Surrogate-model predictions

surrogate HSE06 predicts that the first-neighbour pair formed by W substituting for Si and Na substituting for Si in Si2N2O in Cmc21 (remark: shallow levels aren't counted) has a ε(+1/0) − E_V of 1.58 eV.

ML-HSE06 gives Cl on O's site next to Mo on Ga's site in β-Ga2O3 (remark: shallow levels aren't counted) a +4/+3 thermodynamic level (from VBM) of 1.02 eV.

estimated HSE06 predicts that Se substituting for S with a single Re atom replacing W as its nearest neighbour in 2H-WS2 in P63/mmc (remark: shallow levels aren't counted) has a thermodynamic +1/0 level above the valence band of 1.02 eV.

ML-estimated HSE06 gives the 1NN complex of substitutional Al on the Si site with the Y_Si substitutional defect in α-quartz SiO2 (remark: shallow levels aren't counted) a ε(0/-1) above the valence band maximum of 1.89 eV.

surrogate HSE06 predicts that a complex of the O_Be substitutional defect and one Cu atom in an interstitial position at nearest-neighbour separation in wurtzite BeO (remark: shallow levels aren't counted) has a 0/-1 level relative to the VBM of 5.11 eV.

surrogate HSE06 predicts that Re on Al's site next to interstitial H in 2H-AlN (remark: shallow levels aren't counted) has a position of the +4/+3 level above the VBM of 0.01 eV.

estimated HSE06 gives B occupying one Zr site and Si at a site normally held by Hf on neighbouring sites in Hf0.5Zr0.5O2 in hafnia's polar orthorhombic form, with Hf and Zr in alternate (001) planes (remark: shallow levels aren't counted) a thermodynamic +1/0 level above the valence band of 1.08 eV.

ML-predicted HSE06 predicts that a Bi atom occupying a C site paired with O at a C site in 3C-SiC (remark: shallow levels aren't counted) has a E(+2/+1) − E_VBM of 1.22 eV.

ML-estimated HSE06 predicts that a nearest-neighbor pair of substitutional tungsten on the boron sublattice and a germanium atom occupying a boron site in c-BAs (remark: shallow levels aren't counted) has a location of ε(+1/0) above the valence band edge of 1.68 eV.

surrogate HSE06 predicts that the Ca_Hf-I_O pair in monoclinic HfO2 in P21/c (remark: shallow levels aren't counted) has a thermodynamic charge transition level (+6/+5) from the valence band of 0.15 eV.

ML-estimated HSE06 predicts that Cu occupying one C site and one Zn atom in place of a host C atom on neighbouring sites in diamond (remark: shallow levels aren't counted) has a thermodynamic charge transition level (0/-1) from the valence band of 2.38 eV.

ML-HSE06 predicts that a nearest-neighbor pair of interstitial carbon and rhenium in place of one boron atom in h-BN in P63/mmc (remark: shallow levels aren't counted) has a +1/0 thermodynamic level (from VBM) of 2.51 eV.

ML-predicted HSE06 predicts that a single Si atom replacing O and an interstitial Li atom side by side in α-Al2O3 (remark: shallow levels aren't counted) has a transition level for +3/+1 relative to the VBM of 2.69 eV.

ML-HSE06 gives a complex of substitutional I on the O site and Ta substituting for Zr at nearest-neighbour separation in monoclinic ZrO2 in P21/c (remark: shallow levels aren't counted) a thermodynamic +4/+2 level above the valence band of 0.58 eV.

ML-HSE06 gives Sc on Al's site next to a vacancy of La in rhombohedral LaAlO3 in R-3c (remark: shallow levels aren't counted) a transition level above valence band (0/-1) of 0.48 eV.

estimated HSE06 predicts that an extra C atom between lattice sites immediately neighbouring Fe substituting for In in bixbyite In2O3 (remark: shallow levels aren't counted) has a ε(+3/+1) above the valence band maximum of 2.14 eV.

ML-predicted HSE06 gives an interstitial Co atom and an extra Na atom between lattice sites on neighbouring sites in diamond cubic Si in Fd-3m (remark: shallow levels aren't counted) a transition level for +2/+1 relative to the VBM of 0.71 eV.

ML-HSE06 predicts that the nearest-neighbour pair of a single Fe interstitial and the C_N substitutional defect in wurtzite GaN in P63mc (remark: shallow levels aren't counted) has a +2/+1 level relative to the VBM of 0.66 eV.

ML-estimated HSE06 gives Si in place of one Al atom paired with a N atom at an interstitial site in zinc-blende AlAs (remark: shallow levels aren't counted) a ε(+1/0) above the valence band maximum of 0.3 eV.

ML-estimated HSE06 predicts that an extra Mn atom between lattice sites directly beside the Be_i defect in cassiterite (SnO2) (remark: shallow levels aren't counted) has a ε(+5/+4) referenced to the valence band edge of 0.79 eV.

estimated HSE06 gives the nearest-neighbour configuration of a single Cd atom replacing Mg and a single F interstitial in rock-salt MgO (remark: shallow levels aren't counted) a transition level for +2/+1 relative to the VBM of 0.04 eV.

estimated HSE06 predicts that the Mn_Sr-Fe_i pair in tetragonal SrTiO3 in I4/mcm (remark: shallow levels aren't counted) has a ε(0/-1) referenced to the valence band edge of 3.25 eV.

ML-predicted HSE06 predicts that the nearest-neighbour configuration of Li on the Mo sublattice and a single H interstitial in 2H-MoS2 (remark: shallow levels aren't counted) has a -1/-2 level, VBM-referenced of 0.65 eV.

ML-HSE06 gives the C_i-H_i complex in bixbyite Sc2O3 (remark: shallow levels aren't counted) a thermodynamic 0/-1 level above the valence band of 3.57 eV.

surrogate HSE06 gives the first-neighbour pair formed by C on the O sublattice and Sc occupying one Cu site in Cu2O in Pn-3m (remark: shallow levels aren't counted) a +1/0 charge-state transition energy above the VBM of 0.84 eV.

ML-estimated HSE06 gives B on Ca's site next to a vacancy of F in CaF2 in Fm-3m (remark: shallow levels aren't counted) a E(-1/-2) − E_VBM of 8.81 eV.

surrogate HSE06 predicts that Si on Zn's site next to interstitial Cu in wurtzite ZnO in P63mc (remark: shallow levels aren't counted) has a +3/+1 ionization level above the VBM of 2.3 eV.

estimated HSE06 predicts that a complex of carbon at a germanium site and chlorine substituting for oxygen in alpha-quartz GeO2 in P3121 (remark: shallow levels aren't counted) has a transition level above valence band (+1/0) of 4.89 eV.